# A fitted model's guesses for real and hypothetical materials (not first-principles results)

Calculations on triclinic C$_{18}$H$_{33}$Cl$_3$O$_5$ (space group P1) with ML-r2SCAN+rVV10 shifted to the HSE06 gap yield a real refractive index (589 nm) of 1.60.
With ML-r2SCAN shifted to the HSE06 gap, we obtain for NaAgIrF6 (space group C2/c) a real refractive index (589 nm) of 1.84.
With ML-r2SCAN+rVV10 shifted to the HSE06 gap, we obtain for Se7H10Al3FNO12P3 (space group P-1) a real refractive index (589 nm) of 1.84.
With ML-r2SCAN shifted to the HSE06 gap, we obtain for rhombohedral magnesium tin silicide (Mg$_4$SnSi) (space group R$\bar{3}$m) a real refractive index (589 nm) of 4.88.
With ML-r2SCAN+U+rVV10 shifted to the HSE06 gap, we obtain for trigonal rubidium tungsten fluoride (Rb$_2$WF$_6$) (space group P$\bar{3}$m1) a real refractive index (589 nm) of 1.59.
With ML-r2SCAN+rVV10 shifted to the HSE06 gap, we obtain for Y3Tm4P3Se4S2 (space group P2/c) a real refractive index (589 nm) of 3.18.
Calculations on cubic NaSbF$_6$ (space group Ia$\bar{3}$) with ML-r2SCAN shifted to the HSE06 gap yield a real refractive index (589 nm) of 1.39.
Calculations on CaRuF6 (space group C2) with ML-r2SCAN shifted to the HSE06 gap yield a real refractive index (589 nm) of 1.59.
With ML-r2SCAN shifted to the HSE06 gap with spin–orbit coupling, we obtain for trigonal yttrium silver tin selenide (YAgSnSe$_3$) (space group P3m1) a real refractive index (589 nm) of 4.12.
Calculations on monoclinic CuGe$_2$O$_5$ (space group C2/c) with ML-r2SCAN shifted to the HSE06 gap yield a real refractive index (589 nm) of 1.92.
With ML-r2SCAN+rVV10 shifted to the HSE06 gap, we obtain for (H3O)SO3F (space group Pnma) a real refractive index (589 nm) of 1.51.
With an ML model of an independent-particle absorption spectrum (r2SCAN, shifted to HSE06's gap), we obtain for Sc3InSiTe7 (space group P21/c) a real refractive index (589 nm) of 4.23.
Calculations on hexagonal potassium thallium manganese bromide (KTlMnBr$_6$) (space group P6$_3$/mmc) with ML-r2SCAN+U+rVV10 shifted to the HSE06 gap yield a real refractive index (589 nm) of 2.20.
With ML-r2SCAN+U+rVV10 shifted to the HSE06 gap, we obtain for RbFeBr4 (space group Pnma) a real refractive index (589 nm) of 1.94.
With ML-r2SCAN+rVV10 shifted to the HSE06 gap, we obtain for orthorhombic Ho$_2$Cd$_5$Te$_2$S$_6$ (space group Pmna) a real refractive index (589 nm) of 2.76.
Calculations on orthorhombic CuAlCaTe$_2$S (space group Cmcm) with ML-r2SCAN shifted to the HSE06 gap yield a real refractive index (589 nm) of 3.16.